Machine-learning estimates, not calculations

With ML-estimated r²SCAN+rVV10, we obtain for Ir(111) (Fm3̄m) covered by Ti₂AlC(0001) (P6₃/mmc) a work of separation of 6.31 J/m².
With ML-estimated r²SCAN+rVV10, we obtain for TiAl₃(001) (I4/mmm) covered by Ru(101̄1) (P6₃/mmc) a work of separation of 5.13 J/m².
With ML-estimated r²SCAN+rVV10, we obtain for HfSi(210) (Pnma) covered by MoC(101̄1) (P6̄m2) a work of separation of 3.14 J/m².
With ML-estimated r²SCAN+rVV10, we obtain for ZnO(101̄0) (P6₃mc) covered by CdSe(110) (F4̄3m) a work of separation of 0.69 J/m².
Calculations on the La(001)–tugarinovite-type MoO₂(010) interface with ML-estimated r²SCAN+rVV10 (remark: this method has passed no lab check, and failed one on pairs that react) yield a work of separation of 2.97 J/m².
Calculations on SrZrN₂(101̄4) (R3̄m) covered by LuIr₂(110) (Fd3̄m) with ML-estimated r²SCAN+rVV10 (remark: this method failed a lab check: work of separation) yield a work of separation of 2.72 J/m².
Calculations on Al(111) (Fm3̄m) covered by Zr₂Ni(110) (I4/mcm) with ML-estimated r²SCAN+rVV10 yield a work of separation of 3.3 J/m².
Calculations on BaCeO₃(001) (Pnma) covered by SiC(110) (F4̄3m) with ML-estimated r²SCAN+rVV10 yield a work of separation of 2.26 J/m².
With ML-estimated r²SCAN+rVV10, we obtain for NaH(100) (Fm3̄m) covered by SnO(001) (P4/nmm) a work of separation of 0.17 J/m².
Calculations on ScNiSb(100) (F4̄3m) covered by TiCoSb(110) (F4̄3m) with ML-estimated r²SCAN+rVV10 yield a work of separation of 2.11 J/m².
Calculations on P-3m1 CaCd2As2(0001) on I-42m Cu2WS4(001) with ML-estimated r²SCAN+rVV10 yield a work of separation of 0.39 J/m².
Calculations on Bi₂O₂S(110) (Pnnm) covered by Sn(100) (I4₁/amd) with ML-estimated r²SCAN+rVV10 (remark: this method failed a lab check: work of separation) yield a work of separation of 0.48 J/m².
Calculations on Nd₂O₂Te(103) (I4/mmm) covered by Cu₂SnTe₃(010) (Imm2) with ML-estimated r²SCAN+rVV10 (remark: this method failed a lab check: work of separation) yield a work of separation of 0.55 J/m².
With ML-estimated r²SCAN+rVV10, we obtain for LiPd(101̄0) (P6̄m2) covered by Nb₃Se₄(101̄0) (P6₃/m) a work of separation of 1.69 J/m².
With ML-estimated r²SCAN+rVV10, we obtain for Zr(0001) (P6₃/mmc) covered by TbMg(110) (Pm3̄m) a work of separation of 2.32 J/m².
Calculations on the Hf(0001)–anti-rutile-type Ti₂N(111) interface with ML-estimated r²SCAN+rVV10 (remark: this method has passed no lab check, and failed one on pairs that react) yield a work of separation of 3.63 J/m².
Calculations on R-3m Bi3Se4(0001) on R-3c Al2O3(0001) with ML-estimated r²SCAN+rVV10 (remark: this method failed a lab check: work of separation) yield a work of separation of 0.39 J/m².
Calculations on Cu₂SiSe₃(010) (Cc) covered by GaSe(0001) (P6₃/mmc) with ML-estimated r²SCAN+rVV10 yield a work of separation of 0.21 J/m².
With ML-estimated r²SCAN+rVV10, we obtain for the Ca(001)–Ti-terminated 211 MAX-type Ti₂SC(0001) interface (remark: this method has passed no lab check, and failed one on pairs that react) a work of separation of 1.88 J/m².
Calculations on KMgF₃(110) (Pm3̄m) covered by ZnAs(010) (Pbca) with ML-estimated r²SCAN+rVV10 yield a work of separation of 0.39 J/m².
With ML-estimated r²SCAN+rVV10, we obtain for Fm-3m Co2FeAl(111) on P42/mmc PtS(101) (remark: this method failed a lab check: work of separation) a work of separation of 2.81 J/m².
Calculations on BaSiF₆(112̄0) (R3̄m) covered by MoP(101̄0) (P6̄m2) with ML-estimated r²SCAN+rVV10 (remark: this method failed a lab check: work of separation) yield a work of separation of 0.26 J/m².
Calculations on Ag₂GeS₃(100) (Cmc2₁) covered by Y₂C(0001) (R3̄m) with ML-estimated r²SCAN+rVV10 (remark: this method failed a lab check: work of separation) yield a work of separation of 2.46 J/m².
Calculations on MgI₂(0001) (P3̄m1) covered by AgInSe₂(110) (I4̄2d) with ML-estimated r²SCAN+rVV10 yield a work of separation of 0.16 J/m².
Calculations on I41/amd WB(001) on Pm-3m YPd3(110) with ML-estimated r²SCAN+rVV10 yield a work of separation of 3.43 J/m².
Calculations on MgB₂(101̄1) (P6/mmm) covered by TaN(101̄0) (P6̄2m) with ML-estimated r²SCAN+rVV10 yield a work of separation of 3.11 J/m².
Calculations on ZnGa₂O₄(111) (Fd3̄m) covered by CsCuO(110) (Cmcm) with ML-estimated r²SCAN+rVV10 yield a work of separation of 1.7 J/m².
Calculations on YPt₃(100) (Pm3̄m) covered by Be(0001) (P6₃/mmc) with ML-estimated r²SCAN+rVV10 yield a work of separation of 4.59 J/m².
Calculations on BaTiO₃(100) (Amm2) covered by SiS₂(010) (Ibam) with ML-estimated r²SCAN+rVV10 yield a work of separation of 0.39 J/m².
Calculations on Cu₂ZnGeTe₄(001) (I4̄) covered by Co(0001) (P6₃/mmc) with ML-estimated r²SCAN+rVV10 (remark: this method failed a lab check: work of separation) yield a work of separation of 1.98 J/m².
Calculations on RhTe(101̄0) (P6₃/mmc) covered by W(110) (Im3̄m) with ML-estimated r²SCAN+rVV10 yield a work of separation of 3.41 J/m².
With ML-estimated r²SCAN+rVV10, we obtain for R-3m Ti8C5(01-12) on P6222 NbGe2(0001) a work of separation of 3.09 J/m².